Output of a DFT surrogate for materials that may not exist

Within ML-r2SCAN meta-GGA, the platinum–tin anti-site defect pair in LaPt2Sn2 (#129) (charge: 0) is found to have an energy to exchange two nearby atoms of 1.51 eV.
Y4NiRh3 (#6) was studied in ML-r2SCAN meta-GGA, where its estimated band gap equals 0.00 eV.